Machine-learning estimates, not calculations

- Rh(001) coating on LaGaO3(010): ML-predicted r2SCAN+rVV10 (remark: this method failed a lab check: a work of adhesion's change between two substrates) reversible work per unit area to separate the interface into two free surfaces 2.4 J/m2
- ScB12(110)/LuMg(110): ML-predicted r2SCAN+rVV10 work per unit area to separate the interface into two free surfaces 4.47 J/m2
- V(111)/Nb5Te4(110): ML-predicted r2SCAN+rVV10 work per unit area to separate the interface into two free surfaces 2.19 J/m2
- K2Pt(110)/Cu3VS4(100): ML-predicted r2SCAN+rVV10 work per unit area to separate the interface into two free surfaces 1.08 J/m2
- hexagonal Co(0001)/Ba2TiSi2O8(100): ML-predicted r2SCAN+rVV10 (remark: this method failed a lab check: work of separation) work per unit area to separate the interface into two free surfaces 0.8 J/m2
- hexagonal Co(10-10)/Ru5Si3(100): ML-predicted r2SCAN+rVV10 work per unit area to separate the interface into two free surfaces 4.52 J/m2
- BaF2(111)/CaAgAs(0001): ML-predicted r2SCAN+rVV10 work per unit area to separate the interface into two free surfaces 0.57 J/m2
- CsICl2(10-11)/hexagonal CdS(10-10): ML-predicted r2SCAN+rVV10 work per unit area to separate the interface into two free surfaces 0.49 J/m2